# Machine-learning estimates for known or invented materials (not simulated directly)

La0.5Y0.5Al0.25In0.75O3–NaTaO3 heterointerface on a (001) Ba0.5Pb0.5TiO3 substrate by an ML model of a dielectric-dependent hybrid + SOC (remark: this method failed a lab check) → barrier height for electrons going from La0.5Y0.5Al0.25In0.75O3 to NaTaO3 -1.40 eV
CaZrO3–Ba0.5Sr0.5Sn0.75Ge0.25O3 heterointerface on a (001) Sr0.5Pb0.5SnO3 substrate by an ML model of a dielectric-dependent hybrid + SOC (remark: this method failed a lab check) → barrier height for electrons going from CaZrO3 to Ba0.5Sr0.5Sn0.75Ge0.25O3 -3.05 eV